Machine-learning estimates, not calculations

ML-HSE06 run on Si-I, S on Si's site next to interstitial Fe finished: association energy for S_Si(0) + Fe_i(0) → S_Si–Fe_i(0) = 0.96 eV
estimated HSE06 run on monoclinic Ga2O3, complex of Cd substituting for Ga and Hf substituting for Ga finished: reaction energy gain for Cd_Ga(-1) + Hf_Ga(+1) → Cd_Ga–Hf_Ga(0) = 0.53 eV
ML-HSE06 run on crystalline InGaZnO4, with Ga and Zn ordered in rows, Hf on the Ga site next to Ti on the Zn site finished: binding energy (positive if they attract) (Hf_Ga(+1) + Ti_Zn(+2) → Hf_Ga–Ti_Zn(+3)) = -0.44 eV
estimated HSE06 run on zinc-blende ZnSe, Be occupying one Zn site and the In-on-Zn substitution side by side finished: binding energy associated with Be_Zn(0) + In_Zn(+1) → Be_Zn–In_Zn(+1) = 0.1 eV
ML-predicted HSE06 run on bixbyite Sc2O3, I on O's site next to Nb on Sc's site finished: binding energy (positive if they attract) (between neutral defects) = 1 eV
estimated HSE06 run on orthorhombic Si2N2O, C on the O sublattice as a nearest neighbour of As at a site normally held by N finished: complex binding energy for total charge +2 = 1.49 eV
ML-HSE06 run on wurtzite ZnO, Nb_Zn substitution beside substitutional Be on the Zn sublattice finished: binding energy (Fermi level at the valence band's top) = 0.08 eV
estimated HSE06 run on alpha-Al2O3 (space group R-3c), La_Al-Ta_Al complex finished: pair binding energy (La_Al(0) + Ta_Al(0) → La_Al–Ta_Al(0)) = 0.47 eV